Machine-learning estimates, not calculations

* C-type Sc2O3, (Zn_Sc–W_Sc) defect complex: estimated DFT-HSE06 (remark: shallow levels aren't counted) (+3/+2) defect level below the bottom of the conduction band 5.41 eV
* ZnO, vanadium hopping between interstitial positions, +4 charge state: ML-estimated DFT-r2SCAN migration barrier 1.45 eV
* BeO (space group P63mc), S migration by the vacancy mechanism, wurtzite, on O's site, paired with a vacancy of O, charge 0: ML-predicted DFT-HSE06 migration barrier 5.21 eV
* monoclinic HfO2 (space group P21/c), C on O's site next to interstitial K: ML-estimated DFT-HSE06 (remark: shallow levels aren't counted) (+4/+2) defect level above the top of the valence band 2.61 eV
* SiC (space group P63mc), H migration by the vacancy mechanism, 4H, on Si's site, paired with a vacancy of Si, charge +1: estimated DFT-r2SCAN migration barrier 3.34 eV
* monoclinic InGaZnO4 (space group P2/m), (H_i–Y_Ga) defect complex, ordered alloy: ML-estimated DFT-HSE06 pair binding energy (Fermi energy at mid-gap, positive if bound) 0.24 eV
* bixbyite In2O3 (space group Ia-3), (N_i–Cu_In) defect complex: estimated DFT-HSE06 pair binding energy ((Cu_In–N_i)^+1 formed from Cu_In^-1 + N_i^+2, positive if bound) 2.63 eV
* hexagonal La2O3 (space group P-3m1), Pd hopping between interstitial positions, +4 charge state: ML-estimated DFT-r2SCAN migration barrier 1.59 eV
* α-quartz SiO2 (space group P3221), (K_i–Fe_i) defect complex: ML-DFT-HSE06 pair binding energy ((Fe_i–K_i)^+3 formed from Fe_i^+2 + K_i^+1, positive if bound) -1.48 eV
* zircon-type HfSiO4, (Y_Si–Mn_Hf) defect complex: ML-DFT-HSE06 pair binding energy (Fermi energy at the valence band edge, positive if bound) -0.22 eV
* Y3Al5O12 (space group Ia-3d), Hf migration by the interstitial mechanism, garnet, charge +4: surrogate DFT-r2SCAN migration barrier 1.65 eV
* InP, O hopping between interstitial positions, -2 charge state: estimated DFT-HSE06 migration barrier 1.89 eV
* β-Ga2O3 (space group C2/m), (Co_i–Mg_Ga) defect complex: ML-DFT-HSE06 (remark: shallow levels aren't counted) (+1/0) defect level above the top of the valence band 3.02 eV
* monoclinic ZrO2 (space group P21/c), interstitial C next to interstitial H: ML-DFT-HSE06 pair binding energy (neutral pair from neutral constituents, positive if bound) 2.52 eV
* anatase TiO2 (space group I41/amd), Si on Ti's site next to Te on O's site: estimated DFT-HSE06 (remark: shallow levels aren't counted) (+6/+4) defect level above the top of the valence band 1.49 eV
* monoclinic HfZrO4 (space group Pc), (C_O–Ba_Zr) defect complex, ordered alloy: surrogate DFT-HSE06 (remark: shallow levels aren't counted) (+4/+2) defect level above the top of the valence band 2.86 eV
* MgO, (H_i–C_O) defect complex: estimated DFT-HSE06 pair binding energy ((C_O–H_i)^+5 formed from C_O^+4 + H_i^+1, positive if bound) -0.84 eV
* 2H-WS2 (space group P63/mmc), Mo on W's site next to Si on W's site: surrogate DFT-HSE06 (remark: shallow levels aren't counted) (−1/−2) defect level above the top of the valence band 0.79 eV
* GaN, Cd–vacancy pair moving on the Ga sublattice, -4 charge state: surrogate DFT-r2SCAN migration barrier 2.14 eV
* argutite (GeO2), (Se_O–K_Ge) defect complex: estimated DFT-HSE06 (remark: shallow levels aren't counted) (−2/−3) defect level above the top of the valence band 2.53 eV
* Si, W hopping between interstitial positions, +1 charge state: surrogate DFT-r2SCAN migration barrier 1.76 eV
* tetragonal SrTiO3 (space group I4/mcm), (Sb_Sr–Ga_Ti) defect complex: ML-DFT-HSE06 (remark: shallow levels aren't counted) (+2/0) defect level below the bottom of the conduction band 1.49 eV
* α-Al2O3 (space group R-3c), (H_i–Fe_Al) defect complex: ML-predicted DFT-HSE06 pair binding energy (neutral pair from neutral constituents, positive if bound) 3.04 eV
* diamond-cubic Ge (space group Fd-3m), interstitial Mn next to interstitial N: ML-predicted DFT-HSE06 pair binding energy (neutral pair from neutral constituents, positive if bound) 1.9 eV